CrSiSe3 (P-1)
functional: ML-r2SCAN+rVV10
predicted volume deformation potential of the band gap aV: 0.6 eV

V2TeO8 (C2/m)
functional: ML-r²SCAN
predicted volume deformation potential of the band gap aV: -0.2 eV

SrSO4 (I41/a)
functional: ML-r²SCAN
predicted volume deformation potential of the band gap aV: -6.7 eV

Ba3MnHf2O9 (P6_3mc)
functional: ML-r2SCAN+U
predicted volume deformation potential of the band gap aV: -6.6 eV

BaMg2V2O8 (R-3)
functional: ML-r²SCAN
predicted volume deformation potential of the band gap aV: -0.7 eV

Ba2BiAlO6 (P21/m)
functional: ML-r²SCAN
predicted volume deformation potential of the band gap aV: -4.5 eV

La2Ni2O3Se2 (I4/mmm)
functional: ML-r²SCAN
predicted volume deformation potential of the band gap aV: 0.4 eV

SrFe3(AsO4)3 (Imma)
functional: ML-r2SCAN+U
predicted volume deformation potential of the band gap aV: 1.0 eV

K3MnCrS8 (R3m)
functional: ML-r²SCAN
predicted volume deformation potential of the band gap aV: 0.9 eV

O14H18I2N2Pd (P-1)
functional: ML-r2SCAN+rVV10
predicted volume deformation potential of the band gap aV: 0.8 eV

C16H18Cu3S2O18Si4 (P-1)
functional: ML-r2SCAN+rVV10
predicted volume deformation potential of the band gap aV: 0.0 eV